Estimates, from a fitted model

# ML-estimated C11 [GPa]; ML-estimated volume per atom [Å³]; ML-estimated Debye temperature [K]
AlIn2As3: 99, 25.9, 277
Rb2NaOsBr7: 21.3, 32.3, 125
Zn0.9Mg0.1S: 109, 20.0, 342
Ag0.6Sb0.4 [No. 194]: 99, 21.6, 168